Approximate values: calculated results with some random noise added.

This section concerns Se for Si in the film (site 8, with 5 Ti and 3 Si as neighbours) at a contact of amorphous Ti0.50Si0.50 on Si, wide sample 9, whose shift of the electron barrier in approximate r2SCAN (VASP, relaxed, k points: 3) is about -0.16 eV.
Approximate r2SCAN (VASP, relaxed) predicts the shift of the electron barrier for a-Pt₀.₅₀Si₀.₅₀/Si interface model 3 with Sn_Si in plane 4 (site 1, 4 Si in the first shell) to be about -0.1 eV.
The approximate HSE06 (VASP, unrelaxed) value of the shift of the electron barrier for Si-site P at the junction of amorphous Ti₀.₅₀Si₀.₅₀ with Si (sample no. 26, layer 2, site no. 2, local environment: 1 Ti, 4 Si) is about -0.2 eV.
For a system consisting of Ga_Si at the a-Ti₀.₃₃(Si,Ge)0.67/Si₀.₅Ge₀.₅ contact (sample 2, plane 1, site 2, neighbors: 1 Ti, 2 Ge, 2 Si), the approximate r2SCAN (Ansatz, on VASP's structure) shift of the electron barrier is about 0.17 eV.
At the approximate HSE06+SOC level, the shift of the electron barrier for a-Ti₀.₅₀Si₀.₅₀/Si interface model 8 with In_Si in plane 5 (site 3, 4 Si in the first shell) is about 1.0 eV.
We consider Si-site Sb at the junction of amorphous Co₀.₅₀Si₀.₅₀ with Si (sample no. 2, layer 1, site no. 3, local environment: 4 Co, 2 Si), for which the approximate HSE06+SOC shift of the electron barrier is about -0.31 eV.
If approximate r2SCAN (VASP, relaxed, spin orbit: False) is used for In for Si in plane 4 (site 1, with 4 Si as neighbours) at a contact of amorphous Pt0.50Si0.50 on Si, sample 3, the resulting shift of the electron barrier is 0.16 eV.
The entry for As substituting for Ge in the film of an amorphous Ti₀.₅₀(Si,Ge)0.50 contact on Si₀.₅Ge₀.₅ (site 3, 1 Ti and 3 Ge neighbors, sample 11) records the approximate HSE06+SOC shift of the electron barrier as about -0.06 eV.
Within approximate r2SCAN (Ansatz, on VASP's structure), the shift of the electron barrier for As in a void of the film (site 3, with 4 Ti and 4 Si as neighbours) at a contact of amorphous Ti0.50Si0.50 on Si, sample 17 comes to about -0.1 eV.
Here the shift of the electron barrier for interstitial C in the amorphous film of an a-Ti₀.₃₃Si₀.₆₇/Si contact (site 2, 1 Ti and 2 Si neighbors, sample 2) is given by approximate r2SCAN (VASP, relaxed) as about -0.2 eV.
Within the approximate HSE06 (VASP, unrelaxed) approximation, the shift of the electron barrier for substitutional Al on Si site 1 (1 Ge and 3 Si neighbors) in layer 4 of the a-Ti₀.₅₀(Si,Ge)0.50/Si₀.₅Ge₀.₅ interface (sample 3) takes the value 0.8 eV.
Method: approximate HSE06+SOC; property: shift of the electron barrier; structure: In for Si in plane 2 (site 4, with 4 Si as neighbours) at a contact of amorphous Ti0.33Si0.67 on Si, sample 3; value: about 0.29 eV.
The approximate r2SCAN (VASP, relaxed) shift of the electron barrier for substitutional In on Si site 1 (1 Ge and 3 Si neighbors) in layer 2 of the a-Ti₀.₃₃(Si,Ge)0.67/Si₀.₅Ge₀.₅ interface (sample 4) is about 0.29 eV.
The approximate r2SCAN (VASP, unrelaxed, k points: 4) functional places the shift of the electron barrier for Ga for Ge in the film (site 1, with 5 Ti and 1 Ge as neighbours) at a contact of amorphous Ti0.50(Si,Ge)0.50 on Si0.5Ge0.5, sample 13 at about 0.07 eV.
For Si-site S at the junction of amorphous Hf₀.₅₀Si₀.₅₀ with Si (sample no. 4, layer 1, site no. 3, local environment: 1 Hf, 4 Si), approximate HSE06+SOC gives the shift of the electron barrier as 0.06 eV.
As for In_Si at the a-Ti₀.₅₀Si₀.₅₀/Si contact (plane 2, site 2, 4 Si neighbours, wide sample 4), the shift of the electron barrier with approximate HSE06+SOC comes out at about 0.2 eV.
